Rough figures, taken from calculations and perturbed at random

{"formula": "germanium", "case": "defect pair of a Sb substitutional and an interstitial O atom", "xc": "approximate HSE06 hybrid DFT", "pairing energy for Fermi level at the valence band maximum (energy released on pairing) [eV]": -0.17}
{"formula": "4H-SiC", "sg": "P63mc", "case": "B on C's site next to Si on C's site", "xc": "approximate HSE06 hybrid DFT", "pairing energy for (B_C–Si_C)^{+} formed from B_C^{0} + Si_C^{+} (energy released on pairing) [eV]": 1.75}
{"formula": "aluminium nitride", "case": "defect pair of Ti at the Al position and Zn at the Al position", "xc": "approximate HSE06 hybrid DFT", "pairing energy for Fermi level in the middle of the gap (energy released on pairing) [eV]": 0.49}
{"formula": "alpha-aluminium oxide", "sg": "R-3c, no. 167", "case": "defect pair of Ge at the Al position and Mg at the Al position", "xc": "approximate HSE06 hybrid DFT", "pairing energy for neutral defects (energy released on pairing) [eV]": 6.11}
{"formula": "ferroelectric orthorhombic hafnium dioxide", "case": "defect pair of Sr at the Hf position and Ti at the Hf position", "xc": "approximate HSE06 hybrid DFT", "pairing energy for Fermi level at the conduction band minimum (energy released on pairing) [eV]": -0.71}
{"formula": "cubic indium sesquioxide", "case": "defect pair of C at the O position and N at the O position", "xc": "approximate HSE06 hybrid DFT", "pairing energy for neutral defects (energy released on pairing) [eV]": 3.66}
{"formula": "elemental silicon", "case": "defect pair of a Ga substitutional and a P substitutional", "xc": "approximate HSE06 hybrid DFT", "pairing energy for (Ga_Si–P_Si)^{0} formed from Ga_Si^{-} + P_Si^{+} (energy released on pairing) [eV]": 1.16}
{"formula": "wurtzite GaN", "sg": "P63mc", "case": "In on Ga's site next to Mn on Ga's site", "xc": "approximate HSE06 hybrid DFT", "pairing energy for neutral defects (energy released on pairing) [eV]": 0.6}
{"formula": "rutile germanium oxide", "sg": "P4_2/mnm, no. 136", "case": "defect pair of N at the O position and an interstitial H atom", "xc": "approximate HSE06 hybrid DFT", "remark": "N_O–H_i(+4) may not be converged", "pairing energy for (N_O–H_i)^{4+} formed from N_O^{3+} + H_i^{+} (energy released on pairing) [eV]": -0.54}
{"formula": "monoclinic gallia", "case": "defect pair of C at the O position and C at the O position", "xc": "approximate HSE06 hybrid DFT", "pairing energy for neutral defects (energy released on pairing) [eV]": 2.03}
{"formula": "indium gallium zinc oxide", "sg": "P2/m, no. 10", "case": "defect pair of antisite Ga on the Zn sublattice and antisite Zn on the Ga sublattice, ordered alloy", "xc": "approximate HSE06 hybrid DFT", "pairing energy for (Ga_Zn–Zn_Ga)^{+} formed from Ga_Zn^{+} + Zn_Ga^{0} (energy released on pairing) [eV]": 0.06}
{"formula": "baddeleyite (zirconium oxide)", "case": "defect pair of Ca at the Zr position and an O vacancy", "xc": "approximate HSE06 hybrid DFT", "remark": "the host may rearrange around Ca_Zr(0)", "pairing energy for neutral defects (energy released on pairing) [eV]": 6.51}